These calculated values have been blurred a little, so none is exact

According to approximate HSE06, Al substituting for Hf with N substituting for O as its nearest neighbour in polar orthorhombic HfO2 has a (+3/+1) level measured from the valence band maximum of 2.02 eV.